Output of a DFT surrogate (not calculations).

Calculations on SnS2 monolayer in contact with ZrN(100) with ML-r2SCAN+rVV10 yield an unrelaxed work of adhesion of 2.96 J m-2.
Calculations on HfSe2 monolayer in contact with TiN(110) with ML-r2SCAN+rVV10 yield an unrelaxed work of adhesion of 1.35 J m-2.
Calculations on antimonene monolayer in contact with Pb(111) with ML-r2SCAN+rVV10 yield an unrelaxed work of adhesion of 0.42 J m-2.
With ML-r2SCAN+rVV10, we obtain for monolayer α-In2Se3 (tetrahedral In down) on Cd(0001) an unrelaxed work of adhesion of 0.36 J m-2.
Calculations on WSSe monolayer (S side down) in contact with Cu3Au(111) with ML-r2SCAN+rVV10 yield an unrelaxed work of adhesion of 0.72 J m-2.
With ML-r2SCAN+rVV10, we obtain for α-In2Se3 monolayer (octahedral In down) in contact with Al(100) an unrelaxed work of adhesion of 4.03 J m-2.
Calculations on Sb2Te3 monolayer in contact with WSi2(110) with ML-r2SCAN+rVV10 yield an unrelaxed work of adhesion of 1.38 J m-2.
Calculations on SnSe2 monolayer in contact with W(110) with ML-r2SCAN+rVV10 yield an unrelaxed work of adhesion of 6.30 J m-2.
Calculations on PtSe2 monolayer in contact with Ti(10-11) with ML-r2SCAN+rVV10 yield an unrelaxed work of adhesion of 5.02 J m-2.
With ML-r2SCAN+rVV10, we obtain for monolayer BiOCl on Sb(0001) an unrelaxed work of adhesion of 0.24 J m-2.
Calculations on MoTe2 monolayer in contact with Ta2Se with ML-r2SCAN+rVV10 yield an unrelaxed work of adhesion of 0.34 J m-2.
With ML-r2SCAN+rVV10, we obtain for PdS2 monolayer in contact with NbN(100) an unrelaxed work of adhesion of 2.51 J m-2.